ScNbCo (Ima2)
functional: ML-r²SCAN
permittivity at 633 nm (ε1): -0.3

Hf2ScCaC4 (No. 74)
functional: ML-r²SCAN
permittivity at 633 nm (ε1): -0.8

Ca2Ir3Si (R-3m)
functional: ML-r²SCAN
permittivity at 633 nm (ε1): -9.2

PtPd4AlCaBa (No. 166)
functional: ML-r²SCAN
permittivity at 633 nm (ε1): -3.2

GaZn3Ag4Sr2 (No. 115)
functional: ML-r²SCAN
permittivity at 633 nm (ε1): -18.3

PdCo2La4 (No. 122)
functional: ML-r²SCAN
permittivity at 633 nm (ε1): -3.8

BaPd4Zn2Al (R-3m)
functional: ML-r²SCAN
permittivity at 633 nm (ε1): -9.6

Cu6Mg6Y (No. 71)
functional: ML-r²SCAN
permittivity at 633 nm (ε1): -13.7

Ir3Mo2Hf (No. 47)
functional: ML-r²SCAN
permittivity at 633 nm (ε1): 7.1

La8SbP3Te4 (No. 166)
functional: ML-r²SCAN+rVV10
permittivity at 633 nm (ε1): 7.1

MgCu4As2 (P42/mnm)
functional: ML-r²SCAN
permittivity at 633 nm (ε1): 8.9

Ta3Ba4O10 (No. 139)
functional: ML-r²SCAN
permittivity at 633 nm (ε1): -0.8

Pt3Pd6Co13Fe2 (No. 38)
functional: ML-r²SCAN
permittivity at 633 nm (ε1): -10.6

AgFe3Pd2 (No. 123)
functional: ML-r²SCAN
permittivity at 633 nm (ε1): -8.9

Sc4PtN3 (No. 194)
functional: ML-r²SCAN
permittivity at 633 nm (ε1): -1.4

Ni4InAs3 (P-6m2)
functional: ML-r²SCAN
permittivity at 633 nm (ε1): -5.7